Approximate values from a learned model for materials that may not exist (not first-principles results).

formula; symmetry; case; theory; result
Hg8TeSeS6; P3221; 300 K; ML-r2SCAN+rVV10; 4ph percentage of the scattering rate of heat-carrying modes 26
Ga2Mn2Mg; P4/mbm; -; ML-DFT-r2SCAN; reflectance at 650 nm 61 %
Pd2NiTe6; P-31m; -; ML-r2SCAN+rVV10; ωp,max 5.1 eV
Mo4NbTi; Cmmm; -; ML-DFT-r2SCAN; reflectance at 650 nm 61 %